Calculated results with some random noise added

Compound  Symmetry  System  Theory  Remark  Result
ordered Hf0.5Zr0.5O2  #7  W_Hf-Al_Zr associate, long-range-ordered alloy  approximate hybrid DFT (HSE06)  the host may rearrange around Al_Zr(+1)  pairing energy (isolated defects minus complex) for Fermi level at the host's own trapped hole's level 0.23 eV
rutile GeO2  #136  N_O-F_O associate  approximate hybrid DFT (HSE06)  -  pairing energy (isolated defects minus complex) for neutral pair from neutral constituents 2.4 eV
monoclinic HfO2  -  Zr_Hf-Sn_Hf associate  approximate hybrid DFT (HSE06)  -  pairing energy (isolated defects minus complex) for Sn_Hf′′ + Zr_Hf× ⇌ (Sn_Hf-Zr_Hf)′′ -0.27 eV
beta-N4Si3  #176  O_N-C_N associate  approximate hybrid DFT (HSE06)  -  pairing energy (isolated defects minus complex) for C_N′ + O_N• ⇌ (C_N-O_N)× 0.46 eV
beta-Ga2O3  -  v_Ga-In_Ga associate  approximate hybrid DFT (HSE06)  In_Ga–v_Ga can rearrange into a lower defect; the host may rearrange around v_Ga(-2); v_Ga can rearrange into a lower defect  pairing energy (isolated defects minus complex) for EF at midgap 0.03 eV
α-Al2O3  R-3c  Y on Al's site next to a vacancy of O  approximate hybrid DFT (HSE06)  -  pairing energy (isolated defects minus complex) for Y_Al× + v_O• ⇌ (Y_Al-v_O)• 0.97 eV
diamond-cubic Ge  Fd-3m  C on Ge's site next to interstitial H  approximate hybrid DFT (HSE06)  -  pairing energy (isolated defects minus complex) for EF at midgap 0.93 eV
wurtzite AlN  P63mc  Ca on Al's site next to Zr on Al's site  approximate hybrid DFT (HSE06)  -  pairing energy (isolated defects minus complex) for EF at midgap 0.58 eV
4H-CSi  #186  S_C-P_C associate  approximate hybrid DFT (HSE06)  -  pairing energy (isolated defects minus complex) for EF at the VBM -0.86 eV
hexagonal BN  -  Mg_B-C_N associate  approximate hybrid DFT (HSE06)  C_N–Mg_B(-2) has rearranged away from the named sites  pairing energy (isolated defects minus complex) for C_N′ + Mg_B′ ⇌ (C_N-Mg_B)′′ 0.55 eV
m-O2Zr  -  Sr_Zr-Nb_Zr associate  approximate hybrid DFT (HSE06)  the host may rearrange around Nb_Zr–Sr_Zr(+2); a lower state of Nb_Zr–Sr_Zr(+2) may be missing; the host may rearrange around Sr_Zr(0)  pairing energy (isolated defects minus complex) for Nb_Zr• + Sr_Zr× + h⁺ ⇌ (Nb_Zr-Sr_Zr)•• 0.77 eV